Output of a DFT surrogate for real and hypothetical materials:

Calculations on Al12BaBi3HgRbSb10 (P4/nmm, #129) with ML-DFT-r2SCAN yield a shear modulus of 18.9 GPa. Calculations on CMgZr2 (Cmcm, #63) with ML-DFT-PBEsol yield a shear modulus of 54 GPa. With ML-DFT-r2SCAN, we obtain for Ta2NbO3 (Imm2) a shear modulus of 141 GPa. With ML-DFT-r2SCAN, we obtain for Al4Cu7In3Mn7Sr18 (P-62m, #189) a shear modulus of 16.0 GPa.